Values estimated by a neural network for materials that may not exist (not simulated directly):

Task: estimate the ML-DFT-HSE06 result for Rb2TiO3 (Cmcm).
Answer: ion-clamped dielectric constant 3.0

Q: What does ML-DFT-r2SCAN give for C6Na3O22Sm3Sr2 (C2/c)?
A: The ion-clamped dielectric constant is 2.8.

Task: estimate the ML-DFT-HSE06 result for Fe6O8PtTl2 (Fm-3m).
Answer: ion-clamped dielectric constant 7.4

Q: What does ML-DFT-HSE06 give for MgO5Zn4 (P3m1)?
A: The ion-clamped dielectric constant is 3.6.

Q: What does ML-r2SCAN and r2SCAN+rVV10 give for S3Sc4Se3 (Pmc21)?
A: The ion-clamped dielectric constant is 9.

Q: What does ML-DFT-r2SCAN give for AuKSe3U (Cmcm)?
A: The ε∞ (r2SCAN) is 7.3.

Task: estimate the ML-DFT-HSE06 result for O12Sb4Ti3 (I4/mmm).
Answer: ion-clamped dielectric constant 5.6

Q: What does ML-DFT-r2SCAN give for O3PSb (P21/c)?
A: The ε∞ (r2SCAN) is 3.7.

Q: What does ML-DFT-HSE06 give for NaNb13O33 (C2/m)?
A: The ion-clamped dielectric constant is 4.4.

Q: What does ML-DFT-HSE06 give for HfMn2O6 (P-31m)?
A: The ion-clamped dielectric constant is 6.2.

Q: What does ML-DFT-HSE06 give for LaHoSn2S7 (Imma)?
A: The ion-clamped dielectric constant is 7.1.

Q: What does ML-DFT-r2SCAN give for Cl8InNb (Cmcm)?
A: The ε∞ (r2SCAN) is 3.4.

Task: estimate the ML-DFT-HSE06 result for AgGaLa4O10Si (I-4).
Answer: ion-clamped dielectric constant 3.9

Q: What does ML-DFT-HSE06 give for Na3Sc2Se6Y (C2/m)?
A: The ion-clamped dielectric constant is 5.7.

Q: What does ML-DFT-HSE06 give for As2KP2RbZn4 (P-1)?
A: The ion-clamped dielectric constant is 8.

Q: What does ML-DFT-HSE06 give for gadolinium disilicate (Gd2Si2O7) (P21/c)?
A: The ion-clamped dielectric constant is 3.1.

Task: estimate the ML-DFT-r2SCAN result for In3PS3 (Pmn21).
Answer: ion-clamped dielectric constant 6.3

Q: What does ML-DFT-HSE06 give for Ba2TmTaO6 (P21/c)?
A: The ion-clamped dielectric constant is 4.1.

Q: What does ML-DFT-r2SCAN give for At3Y2 (C2/m)?
A: The ion-clamped dielectric constant is 7.4.

Q: What does ML-r2SCAN and r2SCAN+rVV10 give for CeCs2P2S7 (P4)?
A: The ion-clamped dielectric constant is 4.2.

Task: estimate the ML-DFT-HSE06 result for F6GeSn (R-3).
Answer: ion-clamped dielectric constant 2.6

Q: What does ML-DFT-r2SCAN give for BCaCdF8Li (I-4m2)?
A: The ε∞ (r2SCAN) is 2.1.

Task: estimate the ML-DFT-HSE06 result for H2NiO6Se2 (P21/c).
Answer: ion-clamped dielectric constant 3.1

Q: What does ML-DFT-HSE06 give for Ga2InO6 (P-1)?
A: The ion-clamped dielectric constant is 3.5.